Task: estimate the ML-r2SCAN result for MnRh2SiSe6 [R3].
Answer: Debye temperature 318 K

Q: What does ML-r2SCAN give for Sr2RhZn6 [P6/mmm]?
A: The Debye temperature is 234 K.

Q: What does ML-r2SCAN give for AuZr4In3 [P4/mmm]?
A: The Debye temperature is 290 K.

Q: What does ML-r2SCAN give for V2Si3P3 [Pmmm]?
A: The Debye temperature is 719 K.

Q: What does ML-r2SCAN give for ScHf4As5 [I4/mmm]?
A: The Debye temperature is 330 K.

Q: What does ML-r2SCAN give for CaSeO4 [Cmcm]?
A: The Debye temperature is 388 K.

Task: estimate the ML-r2SCAN result for Fe2GeZn [P4/mmm].
Answer: Debye temperature 377 K

Q: What does ML-r2SCAN give for BaCa2Au2 [P21/m]?
A: The Debye temperature is 143 K.

Q: What does ML-r2SCAN give for Pt3Si4 [C2/m]?
A: The Debye temperature is 285 K.

Task: estimate the ML-r2SCAN result for Pa2Al3InMo2 [Pm-3n].
Answer: Debye temperature 313 K

Q: What does ML-r2SCAN+rVV10 give for BaSrTiS4 [P21/m]?
A: The Debye temperature is 222 K.

Q: What does ML-r2SCAN give for Zr3Cr8Mo3Pd4 [P4mm]?
A: The Debye temperature is 384 K.

Task: estimate the ML-r2SCAN result for SrCaSiGeO6 [C2].
Answer: Debye temperature 518 K

Q: What does ML-r2SCAN+rVV10 give for RbTa4Br11 [Pmma]?
A: The Debye temperature is 166 K.

Q: What does ML-r2SCAN give for Nb3Pd5Pt5W3 [P4/mmm]?
A: The Debye temperature is 332 K.

Q: What does ML-r2SCAN give for Ba2Au2O5 [C2/m]?
A: The Debye temperature is 249 K.

Task: estimate the ML-r2SCAN result for Y2Ir3ZnGe4 [P-4m2].
Answer: Debye temperature 224 K

Q: What does ML-r2SCAN give for LiPdPtSb [P4/nmm]?
A: The Debye temperature is 203 K.

Q: What does ML-r2SCAN give for ScZr2Ag [P4mm]?
A: The Debye temperature is 293 K.

Q: What does ML-r2SCAN give for Zn9AgSn2 [Pmmm]?
A: The Debye temperature is 204 K.

Q: What does ML-r2SCAN give for AlCr6In3Se14 [P-3]?
A: The Debye temperature is 255 K.

Q: What does ML-r2SCAN give for Sc2NiPtMn4 [Amm2]?
A: The Debye temperature is 362 K.

Q: What does ML-r2SCAN give for Y2Be2P2C [C2/m]?
A: The Debye temperature is 575 K.

Q: What does ML-r2SCAN give for Hf6NiCo [Amm2]?
A: The Debye temperature is 234 K.

Q: What does ML-r2SCAN give for F2Pt [C222]?
A: The Debye temperature is 164 K.

Q: What does ML-r2SCAN give for Zr2Au [I4/mmm]?
A: The Debye temperature is 267 K.

Task: estimate the ML-r2SCAN result for YPdGa2B [P4/mmm].
Answer: Debye temperature 371 K

Q: What does ML-r2SCAN give for Si3C4 [Immm]?
A: The Debye temperature is 1003 K.

Task: estimate the ML-r2SCAN result for Sn5IrCu4 [P4/mmm].
Answer: Debye temperature 228 K

Task: estimate the ML-r2SCAN result for SrCaBiTaO6 [P21].
Answer: Debye temperature 392 K

Q: What does ML-r2SCAN give for Hf5Sc2Ir4Pt5 [P63mc]?
A: The Debye temperature is 280 K.

Task: estimate the ML-r2SCAN result for LaNi2AsN [Cmcm].
Answer: Debye temperature 413 K